compound, symmetry, method, reflectance at the local minimum of the reflection spectrum [%]
Au1 Nb1 Se4, "C2/m, #12", ML-r2SCAN+rVV10, 36.0
YbLa4Y3S8, R-3m, ML-r2SCAN+rVV10, 11.5